{"formula": "1L-Bi2Se3 on an Au(100) electrode", "xc": "ML-r2SCAN+rVV10 with HSE06 band edges", "remark": "this method failed a lab check", "electron barrier [eV]": -0.7}
{"formula": "1L-BiOI on a Ti2CCl2 electrode", "xc": "ML-r2SCAN+rVV10 with HSE06 band edges", "remark": "this method failed a lab check", "electron barrier [eV]": 0.0}
{"formula": "monolayer SnS2 on Pt(111)", "xc": "ML-r2SCAN+rVV10 with HSE06 band edges", "remark": "this method failed a lab check", "electron barrier [eV]": 0.3}
{"formula": "1L-MoSe2 on a NbSe2 electrode", "xc": "ML-r2SCAN+rVV10 with HSE06 band edges", "remark": "this method failed a lab check", "electron barrier [eV]": 1.6}
{"formula": "1L-ZrNCl on a NbSe2 electrode", "xc": "ML-r2SCAN+rVV10 with HSE06 band edges", "remark": "this method failed a lab check", "electron barrier [eV]": 1.1}
{"formula": "1L-SnS on a Ta2Se electrode", "xc": "ML-r2SCAN+rVV10 with HSE06 band edges", "remark": "this method failed a lab check", "electron barrier [eV]": 0.9}
{"formula": "1L-PtTe2 on a Mo(111) electrode", "xc": "ML-r2SCAN+rVV10 with HSE06 band edges", "remark": "this method failed a lab check", "electron barrier [eV]": 1.1}
{"formula": "1L-HfS2 on a Bi(0001) electrode", "xc": "ML-r2SCAN+rVV10 with HSE06 band edges", "remark": "this method failed a lab check", "electron barrier [eV]": 0.2}
{"formula": "1L-BiOI on a NiTe2 electrode", "xc": "ML-r2SCAN+rVV10 with HSE06 band edges", "remark": "this method failed a lab check", "electron barrier [eV]": -0.1}
{"formula": "1L-PdSe2 on a Ni(111) electrode", "xc": "ML-r2SCAN+rVV10 with HSE06 band edges", "remark": "this method failed a lab check", "electron barrier [eV]": 1.0}
{"formula": "1L-BiOI on a Sn(101) electrode", "xc": "ML-r2SCAN+rVV10 with HSE06 band edges", "remark": "this method failed a lab check", "electron barrier [eV]": -0.4}
{"formula": "1L-MoTe2 on a Pd(100) electrode", "xc": "ML-r2SCAN+rVV10 with HSE06 band edges", "remark": "this method failed a lab check", "electron barrier [eV]": 0.9}
{"formula": "1L-HfSe2 on a Bi(0001) electrode", "xc": "ML-r2SCAN+rVV10 with HSE06 band edges", "remark": "this method failed a lab check", "electron barrier [eV]": 0.2}
{"formula": "1L-WS2 on a Tl(0001) electrode", "xc": "ML-r2SCAN+rVV10 with HSE06 band edges", "remark": "this method failed a lab check", "electron barrier [eV]": 0.3}
{"formula": "1L-MoSSe (S side down) on a Tl(10-10) electrode", "xc": "ML-r2SCAN+rVV10 with HSE06 band edges", "remark": "this method failed a lab check", "electron barrier [eV]": 0.2}
{"formula": "1L-Bi2Se3 on a ZrN(100) electrode", "xc": "ML-r2SCAN+rVV10 with HSE06 band edges", "remark": "this method failed a lab check", "electron barrier [eV]": -0.9}
{"formula": "1L-PtTe2 on a Sn(101) electrode", "xc": "ML-r2SCAN+rVV10 with HSE06 band edges", "remark": "this method failed a lab check", "electron barrier [eV]": 0.7}
{"formula": "1L-PtS2 on a Ta(110) electrode", "xc": "ML-r2SCAN+rVV10 with HSE06 band edges", "remark": "this method failed a lab check", "electron barrier [eV]": 1.9}
{"formula": "1L-WS2 on a PtTe2 electrode", "xc": "ML-r2SCAN+rVV10 with HSE06 band edges", "remark": "this method failed a lab check", "electron barrier [eV]": 0.6}
{"formula": "monolayer SnS2 on PtTe2", "xc": "ML-r2SCAN+rVV10 with HSE06 band edges", "remark": "this method failed a lab check", "electron barrier [eV]": 0.2}
{"formula": "1L-BiOI on a Pt(100) electrode", "xc": "ML-r2SCAN+rVV10 with HSE06 band edges", "remark": "this method failed a lab check", "electron barrier [eV]": -0.2}
{"formula": "1L-Bi2Te3 on a Pd(111) electrode", "xc": "ML-r2SCAN+rVV10 with HSE06 band edges", "remark": "this method failed a lab check", "electron barrier [eV]": -0.4}
{"formula": "monolayer SnO on Nb(110)", "xc": "ML-r2SCAN+rVV10 with HSE06 band edges", "remark": "this method failed a lab check", "electron barrier [eV]": 1.6}
{"formula": "1L-ZrS2 on a Re(0001) electrode", "xc": "ML-r2SCAN+rVV10 with HSE06 band edges", "remark": "this method failed a lab check", "electron barrier [eV]": 0.4}